Estimated by a model fitted to DFT

| formula | symmetry | case | method | remark | result |
|---|---|---|---|---|---|
| 2H-molybdenum disulfide | - | (Na<sub>Mo</sub>–H<sub>i</sub>) defect complex | surrogate hybrid DFT (HSE06) | - | binding energy (positive if they attract) (Na_Mo(-2) + H_i(+1) → Na_Mo–H_i(-1)) 1.64 eV |
| zinc-blende SiGe | F-43m | Au on Ge's site next to F on Ge's site, an ordered alloy | ML-hybrid DFT (HSE06) | - | binding energy (positive if they attract) (Au_Ge(0) + F_Ge(+1) → Au_Ge–F_Ge(+1)) 1.4 eV |
| 4H-SiC | P63mc | Sb on C's site next to interstitial H | ML-estimated hybrid DFT (HSE06) | - | binding energy (positive if they attract) (Fermi level at mid-gap) 0.48 eV |
| β-Si3N4 | P63/m | Be on Si's site next to a vacancy of Si | estimated hybrid DFT (HSE06) | - | binding energy (positive if they attract) (Fermi level at the conduction band's bottom) -2.83 eV |
| zinc-blende GaSb | F-43m | interstitial C next to interstitial Cr | estimated hybrid DFT (HSE06) | shallow levels aren't counted | transition level above valence band (+2/+1) 0.03 eV |
| α-quartz silica | #154 | (Br<sub>O</sub>–Na<sub>Si</sub>) defect complex | ML-hybrid DFT (HSE06) | - | binding energy (positive if they attract) (Br_O(+1) + Na_Si(0) → Br_O–Na_Si(+1)) 3.45 eV |
| monoclinic ZrO2 | P21/c | C on O's site next to interstitial Mn | ML-estimated hybrid DFT (HSE06) | - | binding energy (positive if they attract) (C_O(0) + Mn_i(+1) → C_O–Mn_i(+1)) 2.19 eV |
| LiTaO<sub>3</sub> (lithium tantalate) | #161 | interstitial Sn (Sn<sub>i</sub>) diffusion, rhombohedral, q = +4 | ML-estimated DFT (r2SCAN) | - | migration barrier 3.12 eV |